Surrogate-model predictions

We ran surrogate r2SCAN on interstitial vanadium diffusion in indium monophosphide (charge state +3) and found that its migration barrier is 1.42 eV.
We ran estimated HSE06 on Hf atom at an interstitial site in the 0 charge state in ZnTe (zinc-blende) and found that its migration barrier is 1.44 eV.
When H in interstitial configuration carrying total charge -1 in β-Ga2O3 is calculated with ML-predicted r2SCAN, the migration barrier is 0.99 eV.
When P_i in the -1 charge state in AlAs (space group F-43m) (zinc-blende) is calculated with ML-predicted r2SCAN, the migration barrier is 0.93 eV.